Machine-learning estimates, not calculations

ML-predicted r2SCAN+rVV10 gives a film of Ru(0001) on Ta-terminated ε-Fe2N-type Ta2N(10−11) (remark: this method has passed no lab check, and failed one on pairs that react) a work of separation of 5.41 J/m². ML-predicted r2SCAN+rVV10 gives Mo(110) [Im-3m] with a CoPt(001) [P4/mmm] overlayer a work of separation of 5.64 J/m². ML-predicted r2SCAN+rVV10 gives Ga2AsP(100) [P-4m2] [zincblende (110)] with a CrB4(101) [Pnnm] overlayer (remark: this method failed a lab check: work of separation) a work of separation of 1.73 J/m². ML-predicted r2SCAN+rVV10 predicts that PbSe(110) [Fm-3m] with a ZrSi2(001) [Cmcm] overlayer (remark: this method failed a lab check: work of separation) has a work of separation of 0.97 J/m². ML-predicted r2SCAN+rVV10 predicts that P63/mmc Tb(10-11) on C2/m Lu2Si2O7(010) (remark: this method failed a lab check: work of separation) has a work of separation of 1.66 J/m². ML-predicted r2SCAN+rVV10 predicts that AgYTe2(001) [P-42_1m] with a GaF3(01-12) [R-3c] overlayer has a work of separation of 1.12 J/m². ML-predicted r2SCAN+rVV10 predicts that TaP(101) [I4_1md] with an Ir(111) [Fm-3m] overlayer has a work of separation of 4.64 J/m². ML-predicted r2SCAN+rVV10 gives Pm-3m LuMg(110) on I41/amd TiO2(101) (remark: this method failed a lab check: work of separation) a work of separation of 2.54 J/m². ML-predicted r2SCAN+rVV10 gives Y(0001) on MoO2(−101) (tugarinovite structure) (remark: this method has passed no lab check, and failed one on pairs that react) a work of separation of 3.74 J/m². ML-predicted r2SCAN+rVV10 gives TiS3(001) [P2_1/m] with a SrAs(10-10) [P-62m] overlayer a work of separation of 0.87 J/m². ML-predicted r2SCAN+rVV10 predicts that Cs2PtCl6(100) [Fm-3m] with a HfO2(100) [Pca2_1] overlayer has a work of separation of 0.28 J/m². ML-predicted r2SCAN+rVV10 gives P6/mmm AlB2(0001) on R-3m SrUO4(01-12) (remark: this method failed a lab check: work of separation) a work of separation of 1.96 J/m².